1L MoSe2/PdTe2 interface by ML-r2SCAN+rVV10 with HSE06 band edges (remark: this method failed a lab check) → electron injection barrier 0.9 eV
La2Sr2O5 [P-1], point defect Va_La×, at the La-rich extreme by ML-r²SCAN → E_f 11.5 eV
Ni3Al4O9 [Cm] by ML-r²SCAN → εs 10
a-ZrO2 with a Zr3Co overlayer, interfacial oxygen 7 nm⁻² by ML-r²SCAN (remark: a learned potential made the glass) → unrelaxed W_sep 3.5 J m-2
amorphous Si74Al15Zr11 oxide by ML-r²SCAN (remark: a learned potential made the glass) → εs 5.1
MgCd3Te4 [P-43m], Cd_Mg + Mg_Cd antisite pair, charge: 0 by ML-r2SCAN+rVV10 → energy cost of swapping two nearby atoms 0.0 eV
a-Ag–Te–Se (35 at.% Ag, 23 at.% Te and 42 at.% Se) by ML-r2SCAN+rVV10 (remark: a learned potential made the glass) → formation energy per atom 0.0 eV/atom
Bi6Ca4O13 [Pm-3m] by ML-r²SCAN (remark: without LO-TO splitting) → ω_max(Γ) 655 cm-1
Re4In2Si5 [Ibam] by ML-r²SCAN → modulus of elasticity in shear 110 GPa
SrNb2O6(010)/ScAlN2(100) [wurtzite (11-20)] by ML-r2SCAN+rVV10 with HSE06 band edges → valence band discontinuity ΔEv (positive if higher in the film) -2.2 eV
La5Sb3 [P4/nmm] by ML-PBEsol → resistivity ρ at 300 K 59 uOhm cm
Nb2ScEuO8 [P-1] by ML-HSE06 → estimated energy gap 3.4 eV
Ti(0001) on CaTiO3(001) (orthorhombic perovskite structure) by ML-r2SCAN+rVV10 with HSE06 band edges → electron injection barrier 0.0 eV
crystalline MoTaN2 on amorphous ZrO2 with 2 O/nm² between them by ML-r²SCAN (remark: a learned potential made the glass; this method failed a lab check) → eWF 4.0 eV
Y2Bi12PtRuO24 [P1] by ML-r²SCAN (remark: without LO-TO splitting) → ω_max(Γ) 665 cm-1
AlPt2O6 [Pnnm], (011) surface by ML-r²SCAN → surface energy 1.4 J m-2